Estimates, from a fitted model

# ML-estimated band gap [electron volts]; ML-estimated point of fusion [K]; ML-estimated Young modulus [GPa]
Dy2TeSe2 (Cmcm, orthorhombic) = 1.6 1900 66
Y7O5F11 = 7.8 2000 162
RbTaS3 = 1.1 1300 38.9
TlFe4Cu6O12 = 1.3 1300 124
Sr0.99Ga0.01O = 5.7 2700 144
YCd3P3 = 1.1 1300 90
InCoClO2 = 2.6 1500 76
La2TiS5 = 1.3 1800 95